Estimates for ideal, clean interfaces

formula; functional; separation work [J/m²]
K₂Se(110)/Nb₂O₅(100) interface; ML-estimated r2SCAN+rVV10; 0.49